Estimates, from a fitted model

compound | ML-estimated band-gap energy [electron volts]
CaZrO$_{0.32}$S$_{2.68}$: 2.32
CaGaAsSe$_5$: 1.68
Er$_2$Tl$_2$WO$_7$: 2.84
AgGa$_{0.42}$In$_{0.58}$Te$_2$: 1.12
LaFeAsN: 0.19
Ge5S8: 2.57
KBiAs2S6: 1.78
Rb$_6$Cr$_2$Hg$_3$S$_9$: 1.85
Al0.76In0.24P: 2.40
RbMnAuBr$_6$: 1.72
H₆PtCl₄.₅I₁.₅O₂₀: 2.93
CuIn4.5Al0.5S8: 1.48
KCd$_6$Te$_6$BSe$_2$: 1.46
CuScN$_2$: 1.01
Cu$_{1.12}$Zn$_{1.88}$HoS$_4$: 2.23
Ba$_{0.9}$Sc$_{0.1}$Au$_2$S$_2$: 2.38